Surrogate-model predictions

We ran ML-estimated r2SCAN+rVV10 on a tetragonal YB4(100)/cubic Mo3Ge(111) junction and found that its W_sep is 3.28 J m⁻².